| crystal | theory | remark | mass density ρm [g/cm3] |
|---|---|---|---|
| Li₁₁Si₃₁Se₅₈ glass | ML-r2SCAN+rVV10 | a learned potential made the glass | 3.3 |
| amorphous Hf35Cu33La24Al8 oxide | ML-r2SCAN+rVV10 | a learned potential made the glass | 7.2 |
| amorphous Sn51S49 | ML-r2SCAN+rVV10 | a learned potential made the glass | 4.6 |
| non-crystalline Co₇₇Mg₁₃Mo₇B₃ | ML-r2SCAN meta-GGA | a learned potential made the glass | 7.7 |